# Properties predicted by machine learning for known or invented materials

Calculations on LaAgSnSe$_{3}$ in Cmcm, No. 63 with ML-r2SCAN+rVV10 yield a modulus of elasticity in shear of 19.6 GPa. Calculations on Co4VGe3 in R3 with ML-DFT (r2SCAN) yield a modulus of elasticity in shear of 83 GPa. With ML-DFT (r2SCAN), we obtain for ScTiRh6 in P4/mmm a modulus of elasticity in shear of 113 GPa. Calculations on ThNi2Ag2Sb in P6/mmm with ML-DFT (r2SCAN) yield a modulus of elasticity in shear of 39.2 GPa. With ML-DFT (r2SCAN), we obtain for BaSm$_{2}$CuO$_{5}$ in P4/mbm, No. 127 a modulus of elasticity in shear of 71 GPa. Calculations on Ra$_{3}$Y$_{4}$O$_{9}$ in R3, No. 146 with ML-DFT (r2SCAN) yield a modulus of elasticity in shear of 51 GPa. With ML-DFT (r2SCAN), we obtain for Li$_{2}$Ho$_{4}$Ga$_{6}$Si$_{2}$BC$_{5}$ in C2/m, No. 12 a modulus of elasticity in shear of 65 GPa. With ML-DFT (r2SCAN), we obtain for In$_{7}$IrB$_{16}$ in Pmm2, No. 25 a modulus of elasticity in shear of 62 GPa. With ML-r2SCAN+rVV10, we obtain for BiGeTe$_{2}$I in R3m, No. 160 a modulus of elasticity in shear of 15.7 GPa. With ML-DFT (r2SCAN), we obtain for ScMg$_{3}$Ag in Pnma, No. 62 a modulus of elasticity in shear of 24.3 GPa. With ML-DFT (r2SCAN), we obtain for La$_{2}$PtAu$_{3}$Al$_{4}$ in P-4m2, No. 115 a modulus of elasticity in shear of 36.5 GPa. Calculations on Ca2InSbP in P21/m with ML-DFT (r2SCAN) yield a modulus of elasticity in shear of 19.8 GPa. With ML-DFT (r2SCAN), we obtain for Ti$_{4}$Mo$_{5}$ in C2/m, No. 12 a modulus of elasticity in shear of 58 GPa. With ML-DFT (r2SCAN), we obtain for Ta$_{3}$NbW$_{4}$O$_{18}$ in F-43m, No. 216 a modulus of elasticity in shear of 112 GPa. Calculations on YCo$_{3}$Ge$_{2}$ in P6/mmm, No. 191 with ML-DFT (r2SCAN) yield a modulus of elasticity in shear of 94 GPa. With ML-DFT (r2SCAN), we obtain for PdNb3S6 in I4mm a modulus of elasticity in shear of 38.5 GPa. With ML-DFT-PBEsol, we obtain for Ti$_{3}$Hf$_{4}$ in Cmcm, No. 63 a modulus of elasticity in shear of 52 GPa. Calculations on Nb$_{4}$NiGa in P4/mcc, No. 124 with ML-DFT (r2SCAN) yield a modulus of elasticity in shear of 100 GPa. With ML-DFT (r2SCAN), we obtain for Ba$_{6}$TmHf$_{3}$Cr$_{4}$O$_{22}$ in Pmc2$_{1}$, No. 26 a modulus of elasticity in shear of 100 GPa. With ML-DFT (r2SCAN), we obtain for NaLi2Tl3Au6 in C2/m a modulus of elasticity in shear of 12.7 GPa. Calculations on CuPd$_{2}$Sb$_{4}$ in C2/m, No. 12 with ML-DFT (r2SCAN) yield a modulus of elasticity in shear of 31.1 GPa. With ML-r2SCAN+rVV10, we obtain for Cs$_{3}$Ag$_{3}$Bi$_{2}$ in R-3m, No. 166 a modulus of elasticity in shear of 7.4 GPa. Calculations on Zr$_{7}$InAg$_{4}$Rh$_{4}$ in R-3c, No. 167 with ML-DFT (r2SCAN) yield a modulus of elasticity in shear of 36.2 GPa. Calculations on Y3CrO6(BO3) in P63 with ML-DFT (r2SCAN) yield a modulus of elasticity in shear of 56 GPa.